Surrogate-model predictions for real and hypothetical materials (not calculations).

[ML-r2SCAN+rVV10] amorphous Te53Ge47 oxide (remark: a learned potential made the glass): dens. = 4.96 g cm⁻³
[ML-DFT (r2SCAN)] amorphous Co0.83Zr0.09Zn0.08 alloy (remark: a learned potential made the glass): dens. = 8.55 g cm⁻³